GaTh₂ (I4/mmm) by ML-r2SCAN+rVV10 → ε2^inter(5 eV) 6.63
Ni₂AuCu₈ (C2/m) by ML-r2SCAN meta-GGA → ε2^inter(5 eV) 5.81
PdTi₃N (Cmcm) by ML-r2SCAN meta-GGA → ε2^inter(5 eV) 9.2
NiCa₃Ba (Pm3̄m) by ML-r2SCAN meta-GGA → ε2^inter(5 eV) 2.04
Sn₂Ag₂ScLa (P3m1) by ML-r2SCAN meta-GGA → ε2^inter(5 eV) 8.27
Zn₉Cr₂La (I4₁/amd) by ML-r2SCAN meta-GGA → ε2^inter(5 eV) 6.86
Au₁₅In₁₁MgBa₆ (R3m) by ML-r2SCAN meta-GGA → ε2^inter(5 eV) 4.91
Rh₅ScMg₂Si₂ (P4/mbm) by ML-r2SCAN meta-GGA → ε2^inter(5 eV) 8.45
In₂Ni₂Dy (I4/mmm) by ML-r2SCAN meta-GGA → ε2^inter(5 eV) 6.89
Pt2TiRh5Se2 (P4/mbm) by ML-r2SCAN meta-GGA → ε2^inter(5 eV) 7.64
Ta₃AuSr₂ (P6̄m2) by ML-r2SCAN meta-GGA → ε2^inter(5 eV) 5.95
Pt₂Pd₇Cu₆Nb₄ (P6₃/m) by ML-r2SCAN meta-GGA → ε2^inter(5 eV) 8.5
Rh₄HfMgSc₂ (R3̄m) by ML-r2SCAN meta-GGA → ε2^inter(5 eV) 14.1
CoMg₁₁Y (C2/m) by ML-r2SCAN meta-GGA → ε2^inter(5 eV) 2.00
YSr₂Ba₂Sb (F4̄3m) by ML-r2SCAN meta-GGA → ε2^inter(5 eV) 3.35
Y3Pt8Hf (R3m) by ML-r2SCAN meta-GGA → ε2^inter(5 eV) 7.26
Pt₂Co₆Si (Pmna) by ML-r2SCAN meta-GGA → ε2^inter(5 eV) 6.51
AlPdCuHf (I4̄m2) by ML-r2SCAN meta-GGA → ε2^inter(5 eV) 12.4
Zn₂Pd₆Na (P4₂/mnm) by ML-r2SCAN meta-GGA → ε2^inter(5 eV) 4.93
Y4PtGa12 (Im-3m) by ML-r2SCAN meta-GGA → ε2^inter(5 eV) 8.33
Sr₂Ag₄GeBi₃ (P4̄m2) by ML-r2SCAN+rVV10 → ε2^inter(5 eV) 6.07
AgPdMg₂P₂ (P6̄m2) by ML-r2SCAN meta-GGA → ε2^inter(5 eV) 8.7
Sc2Ru5B2As (P4/mbm) by ML-r2SCAN meta-GGA → ε2^inter(5 eV) 12.3
Ru₁₂Nb₄Mn₄ScCa₃ (R3m) by ML-r2SCAN meta-GGA → ε2^inter(5 eV) 9.5
In₄Zn₂Sr₃ (C2/m) by ML-r2SCAN meta-GGA → ε2^inter(5 eV) 4.01
La₂Zn₃Ca₂ (C2/m) by ML-r2SCAN meta-GGA → ε2^inter(5 eV) 4.66
InGePtAu (P6̄) by ML-r2SCAN meta-GGA → ε2^inter(5 eV) 6.49
SnNi₆Ba₂B (R3̄m) by ML-r2SCAN meta-GGA → ε2^inter(5 eV) 5.83
Au₄MnSc (F4̄3m) by ML-r2SCAN meta-GGA → ε2^inter(5 eV) 6.20
Ni₅Ba₂P (I4mm) by ML-r2SCAN meta-GGA → ε2^inter(5 eV) 4.93
ScB (scandium monoboride) (Cmcm) by ML-r2SCAN meta-GGA → ε2^inter(5 eV) 7.59
ordered GaSi₀.₅Ge₀.₅Tc (I4̄2m) by ML-r2SCAN meta-GGA → ε2^inter(5 eV) 17.9